Every entry in this file is a machine-learned estimate of what the listed functional would return, not a calculated or measured result. Some random noise has been added.

The surrogate r2SCAN+rVV10 result for the impurity-modified work of separation of the TiAl(101)/CrB-type TaB(111) stack with 12.3 N atoms per square nanometre between the layers (remark: this method has passed no lab check, and failed one on pairs that react) is about 2.5 J/m².
The surrogate HSE06 functional places the sequential binding energy (energy with which the preformed neutral cluster holds one further neutral interstitial) for the defect in Ge made by adding interstitial Mo to the vacancy-centred N2V cluster at 3.7 eV.
Method: surrogate r2SCAN+rVV10; property: impurity-modified work of separation; structure: the Pt(001)/zircon-type HfSiO4(100) junction incorporating an amount of S equivalent to 0.93 ML (remark: this method failed a lab check: a work of adhesion's change between two substrates); value: 0.61 J/m2.
Surrogate HSE06 puts the defect-pair binding energy for the first-neighbour pair formed by interstitial Ta and the Zn-on-Si substitution in Si (Fd-3m) (remark: all defects neutral) at 2.2 eV.
Density functional theory with surrogate r2SCAN+rVV10 puts the film-substrate work of separation (including relaxation, with the impurity remaining on the surface where it is more stable) for RuAl(110)/Mo2C(111) (ζ-Fe2N structure) with F at a dose of 4.1e14 cm^-2 between film and substrate (remark: this method has passed no lab check, and failed one on pairs that react) at about 2.1 J/m2.
The surrogate r2SCAN functional places the minimum segregation energy (interface minus semiconductor interior, at the most favourable site) for a single Ga atom replacing Si located at the Si(001)/Ca5Ge3 boundary (remark: an idealized interface) at -1.1 eV.
With exchange and correlation described by surrogate r2SCAN, the relaxed separation energy per unit area for Ru(0001) on PbO(001) (litharge structure) with 0.20 ML of O where the two meet (remark: not checked against measurements) is 0.51 J/m².
The surrogate HSE06 functional places the defect-defect binding energy for the first-neighbour pair formed by Au at an interstitial site and a single Nb interstitial in orthorhombic Si2N2O (remark: all defects neutral) at about 2.8 eV.
If surrogate r2SCAN+rVV10 is used for W5Si3-type Mo5Si3(101) covered first with Mn at 0.83 monolayer coverage and then with NiAl(110) (remark: this method has passed no lab check, and failed one on pairs that react), the resulting work of separation (relaxed separated slabs minus the joined interface, per unit area, with the impurity on its preferred side) is 4.18 J/m2.
Method: surrogate r2SCAN; property: relaxed work of separation (impurity left on the energetically preferred surface); structure: a layer of Ta(110) on a substrate of rhombohedral trifluoride-type AlF3(11-20) with a sheet density of 1.2e15 F atoms per cm² sandwiched between them (remark: not checked against measurements); value: 0.49 J/m².
For the relaxed interfacial work of separation for the Os(0001)/tetragonal zirconia-type HfO2(101) interface after the addition of F impurities at 1.3e15 cm⁻² (remark: not checked against measurements), the surrogate r2SCAN value is 1.3 J/m2.
The pairwise binding energy for Na on the Ge sublattice and a single Ga atom replacing Ge in adjacent positions in the SiGe, ordered as zinc blende (the real alloy is random) lattice (remark: all defects neutral), according to surrogate HSE06, is about 0.7 eV.
Surrogate HSE06 puts the pairwise binding energy for Mg occupying one Si site directly beside an interstitial Na atom in HfSiO4 (I41/amd) (remark: all defects neutral) at 6.5 eV.
Method: surrogate HSE06; property: binding energy (separated minus paired, all defects neutral); structure: silicon with a vacant lattice site sitting right next to one Ta atom in place of a host Si atom; value: about 3.3 eV.
Our surrogate HSE06 estimate of the interstitial binding energy (relative to the existing neutral cluster and a distant neutral interstitial, positive if bound) for the N3V complex in silicon after capturing the Cu_i defect is 2.2 eV.
What does surrogate r2SCAN give for the segregation energy (minimum dopant energy over interface sites minus its energy within the semiconductor) of As at a site normally held by Si located at the Si(001)/amorphous Mg0.8Al0.2O1.1 boundary (remark: an idealized interface; a learned potential made the glass)? -0.3 eV.
